Machine-learning estimates, not calculations

V₂MoO₈ (010) with a Na₃Sb (101̄0) overlayer was studied in ML-estimated r2SCAN+rVV10, where its work of separation equals 1.34 J/m².
Within ML-estimated r2SCAN+rVV10, Nb₃Te (111) with an As (0001) overlayer is found to have a work of separation of 2.73 J/m².